Surrogate-model predictions for real and hypothetical materials.

With ML-r²SCAN+rVV10, we obtain for the (001) surface of Sn3TeO6 (C2/c) (from the bulk band edges) an ionization potential (IP) of 5.5 eV.

Calculations on Cd2SiGeSb2O9(001) surface (Fddd) (from the bulk band edges) with ML-r2SCAN yield an ionization potential (IP) of 6.2 eV.